Estimates, from a fitted model

For each compound: ML-estimated bulk modulus [GPa]; ML-estimated volume per atom [Å³]; ML-estimated thermal conductivity [W/(m K)]; ML-estimated Debye temperature [K]; ML-estimated melting point [K]
Fm-3m MnAgPd2, 130 15.46 67 260 1461
Ta2P2IrO10, 100 13.49 3.79 382 1555
Nb3O10, 50 14.36 3.88 349 1070
Y6Be2Te10S, 46 28.8 1.09 216 1598
F-43m Zn0.74Fe0.26Se, 60 22.8 4.16 257 1468
La2BO2, 110 16.54 16.5 360 2085
TlBO3, 130 11.39 7.3 350 1275
InH2.76F0.24, 14 13.93 2.32 198 353
Sr(FeSn3)4, 77 21.4 6.0 261 999
Cu0.9Fe0.1, 140 11.94 75 333 1148
SrV(SiO3)2, 110 11.91 3.05 551 1774
SrHo2Se4, 58 27.1 1.61 229 1829
SmCo6Al6, 140 13.65 27.5 525 1666
YbCr2S3, 71 18.28 2.41 305 1713
HoS0.6633Se0.3267O0.006, 100 21.1 19.4 255 2354
TlNa3(FeO3)2, 110 11.71 3.14 428 1328
Zn0.93Cr0.07O, 140 12.02 13.0 423 1980
AsCFeH3O7, 50 10.24 1.75 401 782
Zn3Y2Si3O12, 130 11.90 3.75 516 1773
Na2RhO3, 90 11.15 3.91 420 1215
CdY2O4, 140 14.94 4.99 399 2206
Y0.7Al0.3H1.92, 71 10.85 27.7 517 1350
Sr3Cr2(SiO4)3, 150 11.79 3.70 607 2138
Ba3MoNb0.6Mn0.4O8.5, 76 15.26 1.21 327 1652
Ga0.04Ge0.96Te, 36 27.4 1.74 217 838
Yb2Sr6Ti4O17, 150 12.87 3.04 489 2344
Zr2P5Co (Pnma, No. 62), 150 15.70 8.4 528 1685
KHoH2Se2O9, 40 13.75 1.51 303 907
Ni2Mo3C0.32N0.68, 340 12.10 11.4 515 1746
Pd4B5, 210 10.21 25.9 395 1549
Ba3NiO4, 77 18.08 1.49 275 1823
Sr11NiW4O24, 120 13.59 1.71 392 2147